Panel (b): LiCa4V3O12 (I-42d, No. 122), room-temperature ML-estimated lattice constant c 7.18 Å.